Machine-learning estimates, not calculations

* ZrO2 (P42/nmc), N migration by the vacancy mechanism, tetragonal, on O's site, paired with a vacancy of O, charge -1: ML-estimated hybrid DFT (HSE06) migration barrier 2.46 eV
* c-BN, pair made of scandium incorporated on the boron sublattice and the copper interstitial: ML-estimated hybrid DFT (HSE06) binding energy Eb (positive = bound) for neutral pair from neutral constituents 0.87 eV
* α-SnO (P4/nmm), Si on O's site next to Y on Sn's site: surrogate hybrid DFT (HSE06) (remark: shallow levels aren't counted) (1+/2+) CTL above the VBM 0.13 eV
* rutile SnO2 (P42/mnm), As on Sn's site next to interstitial Cu: ML-estimated hybrid DFT (HSE06) (remark: shallow levels aren't counted) (0/2+) CTL above the VBM 2.15 eV
* GaP, migration of the Ta_Ga–V_Ga pair, singly negative: ML-DFT (r2SCAN) migration barrier 2.17 eV
* diamond cubic Si (Fd-3m), N on Si's site next to interstitial Fe: ML-predicted hybrid DFT (HSE06) (remark: shallow levels aren't counted) (0/1+) CTL above the VBM 0.44 eV
* β-Ga2O3, iron interstitial migration, net charge 0: surrogate DFT (r2SCAN) migration barrier 0.15 eV
* bixbyite In2O3, niobium interstitial migration, singly positive: ML-DFT (r2SCAN) migration barrier 1.65 eV